Approximate values: calculated results with some random noise added.

The approximate r2SCAN+rVV10 with HSE06 band edges result for the conduction band offset ΔEc (positive if lower in MoS2) of 1L-arsenene/1L-MoS2 is 0.4 eV.
With the approximate HSE06 (Ansatz, unrelaxed) functional, the electron Schottky barrier shift ΔφBn for sample 2 of Si0.5Ge0.5 contacted by amorphous Ti0.33(Si,Ge)0.67 with the Si atom at site 1 of plane 5 (adjacent to 2 Ge and 2 Si) replaced by P works out to -1.3 eV.
In this work, the grain-boundary segregation free energy ΔG_seg for cadmium in palladium at 650 K at the approximate DFT-r2SCAN level is about -0.4 eV.
For migration of the F interstitial in silicon (Si) (q = +1) (remark: At the lowest form or the saddle a carrier is only weakly bound, and spreads over much of the supercell), approximate DFT-HSE06 gives the migration barrier for 3D diffusion as about 2.3 eV.
In approximate DFT-HSE06, the segregation energy from bulk Si associated with As incorporated on Ge or Si sites at the boundary between the Si0.5Ge0.5 layer and the underlying Si(001) (1.69×10¹⁴/cm²) (remark: the alloy is an ordered stand-in) is about 0.08 eV.
In approximate DFT-HSE06, the binding energy Eb (neutral pair from neutral constituents, positive means attraction) associated with a vacancy of Se next to a vacancy of W in 2H-WSe2 (P63/mmc) is about 2.92 eV.
Result for N on O's site next to Y on Hf's site in monoclinic HfO2 (P21/c) (remark: the host may rearrange around N_O–Y_Hf(+1)), approximate DFT-HSE06 level, (1+/2−) thermodynamic transition level above the valence band edge: 1.84 eV.
Note on Cl on O's site next to F on O's site in monoclinic ZrO2 (P21/c): binding energy Eb (neutral pair from neutral constituents, positive means attraction) with approximate DFT-HSE06 is about 0.2 eV.
We report the approximate r2SCAN with HSE06 band edges p-type barrier height for PtV on an amorphous ZrO2 substrate (remark: a learned potential made the glass; doubtful) as about 3.71 eV.
As for Hf on In's site next to W on In's site in bixbyite In2O3 (Ia-3), the binding energy Eb (neutral pair from neutral constituents, positive means attraction) with approximate DFT-HSE06 comes out at -0.4 eV.
Approximate r2SCAN+rVV10 with HSE06 band edges puts the conduction band offset ΔEc (positive if lower in GeTe) for tetragonal ThSiO4 (100) on top of cubic GeTe (111) at 1.84 eV.
For a C-vacancy complex (VGe–CGe) in germanium (Ge), the approximate DFT-HSE06 binding energy Eb (neutral pair from neutral constituents, positive means attraction) is -0.3 eV.
Estimated lowest energy found at a separation of 4.02 Å relative to the nearest-neighbor pair (charge state -2) for C on O's site next to Zr on Hf's site in monoclinic HfO2 (P21/c) (approximate DFT-r2SCAN): about 0.26 eV.
With approximate DFT-HSE06, the segregation energy from bulk Ge for Cl_i at the Ge/Si0.25Ge0.75(001) heterointerface (1.59×10¹⁴/cm²) (remark: another sort of site lies lower; the alloy is an ordered stand-in) is -0.1 eV.
Here the valence band offset ΔEv (positive if lower in GaSb) for the interface of Al0.4375Ga0.5625Sb with GaSb on a (110) GaSb substrate is given by approximate HSE06 with spin–orbit coupling as -0.15 eV.
Density functional theory with approximate DFT-HSE06 puts the metastable (3+/2+) thermodynamic transition level above the valence band edge for the Li-As pair (LiGa–AsN) in gallium nitride (GaN) (remark: As_N–Li_Ga(+2) can rearrange into a lower defect; As_N–Li_Ga(+2) has rearranged away from the named sites; As_N–Li_Ga can rearrange into a lower defect) at -0.6 eV.
The approximate DFT-r2SCAN result for the diffusion activation energy of diffusion of the Pt_{Al}-Va_{Al} complex in aluminum (Al) is 1.65 eV.
